ML estimates for possibly hypothetical materials (not first-principles results)

With ML-r2SCAN, we obtain for In in Ni at 550 K a grain boundary segregation free energy of -0.74 eV.
Calculations on the Te impurity in Pd at T = 550 K with ML-r2SCAN yield a grain boundary segregation free energy of -0.54 eV.
Calculations on the H impurity in Pt at T = 550 K with ML-r2SCAN yield a grain boundary segregation free energy of -0.14 eV.
With ML-r2SCAN, we obtain for Bi in Ag at 750 K a grain boundary segregation free energy of -0.31 eV.